# Learned estimates of DFT results for real and hypothetical materials (not simulated directly)

At the ML-r2SCAN+SOC level, Nb$_{2}$Ra$_{4}$O$_{9}$ in P6$_{3}$/m, no. 176 shows a spin-splitting parameter α of the conduction band of 0.0000 eV Å.
At the ML-r2SCAN+SOC level, C$_{10}$H$_{8}$Hg$_{2}$N$_{6}$S$_{4}$ in C2/c, no. 15 shows a spin-splitting parameter α of the conduction band of 0.0000 eV Å.
According to ML-r2SCAN+SOC, N$_{2}$H$_{8}$Te$_{5}$ in P2$_{1}$/c, no. 14 has a spin-splitting parameter α of the conduction band of 0.0000 eV Å.
At the ML-r2SCAN+SOC level, Al$_{3}$Ga$_{2}$LiTe$_{2}$Se$_{6}$ in C2, no. 5 shows a spin-splitting parameter α of the conduction band of 0.1359 eV Å.
According to ML-r2SCAN+SOC, CuCaCsH$_{4}$ in P-1, no. 2 has a spin-splitting parameter α of the conduction band of 0.0000 eV Å.
At the ML-r2SCAN+SOC level, Cd2OS in P3m1 shows a spin-splitting parameter α of the conduction band of 0.1356 eV Å.
At the ML-r2SCAN+SOC level, InNaRb$_{2}$Cl$_{6}$ in I4/m, no. 87 shows a spin-splitting parameter α of the conduction band of 0.0000 eV Å.
At the ML-r2SCAN+SOC level, In$_{3}$YSe$_{6}$ in P2$_{1}$/m, no. 11 shows a spin-splitting parameter α of the conduction band of 0.0000 eV Å.
According to ML-r2SCAN+SOC, barium hexafluorohafnate in Cmme, no. 67 has a spin-splitting parameter α of the conduction band of 0.0000 eV Å.
At the ML-r2SCAN+SOC level, Ba1 Co4 O24 Sr7 Ta4 in Fm-3m, no. 225 shows a spin-splitting parameter α of the conduction band of 0.0000 eV Å.
According to ML-r2SCAN+SOC, ordered Hg$_{0.5}$Cd$_{0.5}$Te$_{0.25}$S$_{0.75}$ in C2, no. 5 has a spin-splitting parameter α of the conduction band of 0.5652 eV Å.
According to ML-r2SCAN+SOC, YH$_{2}$Cl in R-3m, no. 166 has a spin-splitting parameter α of the conduction band of 0.0000 eV Å.
At the ML-r2SCAN+SOC level, ReMgYTe$_{6}$ in Cm, no. 8 shows a spin-splitting parameter α of the conduction band of 0.4442 eV Å.
According to ML-r2SCAN+SOC, ReCeKN$_{4}$ in P2$_{1}$/m, no. 11 has a spin-splitting parameter α of the conduction band of 0.0000 eV Å.
At the ML-r2SCAN+SOC level, C$_{4}$H$_{18}$Ca$_{2}$Br$_{4}$O$_{8}$ in P2$_{1}$/c, no. 14 shows a spin-splitting parameter α of the conduction band of 0.0000 eV Å.
According to ML-r2SCAN+SOC, Pb$_{4}$BaO$_{5}$ in Immm, no. 71 has a spin-splitting parameter α of the conduction band of 0.0000 eV Å.